Surrogate-model predictions

When P on N's site next to Se on O's site in sinoite (Si2N2O) is calculated with ML-HSE06, the binding energy (positive if they attract) (P_N(-2) + Se_O(0) → P_N–Se_O(-2)) is 0.76 eV.

We ran ML-predicted HSE06 on the La-on-Ti substitution as a nearest neighbour of the Ga_O substitutional defect in antiferrodistortive SrTiO3 and found that its binding energy when E_F lies at mid-gap is 0.62 eV.

We ran ML-HSE06 on the Al_Ga substitutional defect in the first coordination shell of a single In atom replacing Ga in cubic GaAs and found that its binding energy (positive if they attract) (Al_Ga(0) + In_Ga(0) → Al_Ga–In_Ga(0)) is -0.01 eV.

We ran surrogate HSE06 on the Ag_Si-Ga_Si complex in 4H-SiC and found that its charge-conserving binding energy for Ag_Si(+1) + Ga_Si(0) → Ag_Si–Ga_Si(+1) is 0.26 eV.

We ran ML-predicted HSE06 on a vacancy on the W site beside a Sr atom occupying a W site in 2H-WS2 (P63/mmc) and found that its pair binding energy (Sr_W(0) + v_W(0) → Sr_W–v_W(0)) is 2.83 eV.

When As on the Si sublattice and Li occupying one Si site on neighbouring sites in alpha-quartz SiO2 (P3221) is calculated with surrogate HSE06, the complex binding energy, As_Si(+1) + Li_Si(-1) → As_Si–Li_Si(0) is 2.07 eV.

When a complex of an Al atom occupying an In site and Si on the In site in crystalline InGaZnO4, with Ga and Zn ordered in rows is calculated with estimated HSE06, the energy gain upon Al_In(+1) + Si_In(+1) → Al_In–Si_In(+2) is 0.1 eV.

We ran surrogate HSE06 on the W-on-Zr substitution in the first coordination shell of Y at a site normally held by Zr in monoclinic ZrO2 and found that its binding energy at E_F = the host's own trapped hole's level is 0.14 eV.